Machine-learning estimates, not calculations

estimated r²SCAN+rVV10 run on Fddd TiGe2(111) on I-42d AgInSe2(101) (remark: this method failed a lab check: work of separation) finished: work of separation per unit area = 0.7 J/m^2
estimated r²SCAN+rVV10 run on P63/mmc Be (0001)/Fdd2 Ba3P4 (010) stack (remark: this method failed a lab check: work of separation) finished: work of separation per unit area = 1.2 J/m^2